Machine-learning estimates, not calculations

* R-3m Ti8C5(01-12) on P63mc CdS(10-10): estimated r²SCAN+rVV10 (remark: this method failed a lab check: work of separation) interface separation energy 1.6 J m-2
* Fm-3m CeO2(110) on Pnma YScO3(100): estimated r²SCAN+rVV10 interface separation energy 1.6 J m-2
* P63/mmc Re(10-11) on Im-3m Mo(110): estimated r²SCAN+rVV10 interface separation energy 5.9 J m-2
* TmOI(001) with a ZrNi3(10-11) overlayer: estimated r²SCAN+rVV10 (remark: this method failed a lab check: work of separation) interface separation energy 1 J m-2
* AgLaOS(001) with a MgSb2O6(001) overlayer: estimated r²SCAN+rVV10 interface separation energy 1 J m-2
* NiB(111) with a TiO(20-1) overlayer: estimated r²SCAN+rVV10 interface separation energy 3 J m-2
* ZnF2(101) with a hexagonal NbN(10-10) overlayer: estimated r²SCAN+rVV10 (remark: this method failed a lab check: work of separation) interface separation energy 0.9 J m-2
* LaN(100) with a Pt(100) overlayer: estimated r²SCAN+rVV10 (remark: this method failed a lab check: work of separation) interface separation energy 2.7 J m-2
* Bi2O2Se(101) with a TiSi2(010) (Cmcm) overlayer: estimated r²SCAN+rVV10 (remark: this method failed a lab check: work of separation) interface separation energy 1.9 J m-2
* P63/mmc CrSb(0001) on P4/mmm TiAl(101): estimated r²SCAN+rVV10 interface separation energy 2.3 J m-2
* Pm-3m FeRh(110) on Fm-3m LaSe(100): estimated r²SCAN+rVV10 interface separation energy 2.1 J m-2
* P-3m1 Sb2Te(0001) on P-3m1 Pd3P2S8(0001): estimated r²SCAN+rVV10 (remark: this method failed a lab check: work of separation) interface separation energy 0.2 J m-2
* NiGe(001) with a TiAl3(112) overlayer: estimated r²SCAN+rVV10 interface separation energy 2.7 J m-2
* Bi2O2Se(103) with a V(110) overlayer: estimated r²SCAN+rVV10 (remark: this method failed a lab check: work of separation) interface separation energy 3.4 J m-2
* CsH(100) with a Rb2TeCl6(100) overlayer: estimated r²SCAN+rVV10 interface separation energy 0.2 J m-2
* P-3m1 Ta2C(01-11) on Pbca PdSe2(001): estimated r²SCAN+rVV10 (remark: this method failed a lab check: work of separation) interface separation energy 2.1 J m-2
* YGe(010) with a V3B4(110) overlayer: estimated r²SCAN+rVV10 interface separation energy 3 J m-2
* Ca2GeO4(100) with a NdMg2(110) overlayer: estimated r²SCAN+rVV10 (remark: this method failed a lab check: work of separation) interface separation energy 1.2 J m-2
* NiSi2(110) with a Hf5Ge3(10-10) overlayer: estimated r²SCAN+rVV10 interface separation energy 3.7 J m-2
* Rh2P(110) with a CoSi2(110) overlayer: estimated r²SCAN+rVV10 interface separation energy 3.8 J m-2
* Cmcm ScGe(010) on Pna21 CdP2(010): estimated r²SCAN+rVV10 (remark: this method failed a lab check: work of separation) interface separation energy 1.1 J m-2
* P63/mmc Tc(10-10) on Cmcm Pd3Te2(010): estimated r²SCAN+rVV10 interface separation energy 3.1 J m-2
* CoGe(100) with a NiAs(10-11) overlayer: estimated r²SCAN+rVV10 interface separation energy 2.4 J m-2
* Au(111)/FeB-structured TiSi(110) stack: estimated r²SCAN+rVV10 (remark: this method has passed no lab check, and failed one on pairs that react) work of interfacial separation per unit area 2.5 J m-2